Learned estimates of DFT results for known or invented materials (not first-principles results)

Within ML-r²SCAN, tetragonal La₂Al₁₆Ga₃Ni₉Rh₅ [I4mm, No. 107] is found to have a plasma frequency of 3.32 eV.

The Va_Ti defect in orthorhombic titanium dioxide [Pbca, No. 61] (at the chemical potential limit most favorable to the defect) was studied in ML-r²SCAN with HSE06 band edges (remark: further charges may be stable), where its midgap formation energy equals 4.28 eV.

Within ML-r²SCAN, amorphous strontium silicon aluminum oxide (Sr₀.₆Si₀.₂₈Al₀.₁₂O₁.₃₄) (remark: a learned potential made the glass) is found to have a ΔEf of -3.19 eV atom⁻¹.

Mg2FeZn [P4/mmm] was studied in ML-r²SCAN, from the Fermi surface, where its average plasma frequency ωp equals 4.89 eV.

a Bi₃Lu electrode on amorphous Al₂O₃ was studied in ML-r²SCAN (remark: a learned potential made the glass; this method failed a lab check), where its EWF equals 3.87 eV.

Within ML-HSE06, monoclinic holmium niobate [C2/c, No. 15] is found to have an ε_inf of 4.27.

The (110) facet of monoclinic magnesium tungstate [C2/m, No. 12] was studied in ML-r²SCAN+rVV10, where its valence band maximum below the vacuum level equals 7.24 eV.

The Pt_Se defect in monoclinic Ni₂AuGeSe₂S₂ [C2, No. 5] was studied in ML-DD-RSH-CAM (remark: further charges may be stable), where its (0/-) defect level above the top of the valence band equals 0.87 eV.

Within ML-r²SCAN with hybrid band edges, amorphous Ta₀.₈Sc₀.₂O₂.₃ deposited on InAs (remark: a learned potential made the glass; this method failed a lab check) is found to have an electron injection barrier of 2.78 eV.

trigonal Ti₄NbGe₃ [P3̄1m, No. 162] was studied in ML-r²SCAN, where its K0 equals 147 GPa.

a cubic Ca₃BiN (110)/tetragonal CuInSe₂ (101) heterostructure was studied in ML-r²SCAN+rVV10 with HSE06 band edges, where its Ev(Ca₃BiN) - Ev(CuInSe₂) equals 0.94 eV.

The F_Te defect in monoclinic ordered ZnTe₀.₅Se₀.₅ [Cm, No. 8] (at the chemical potential limit most favorable to the defect) was studied in ML-r²SCAN+rVV10 with HSE06 band edges (remark: further charges may be stable), where its midgap formation energy equals 1.51 eV.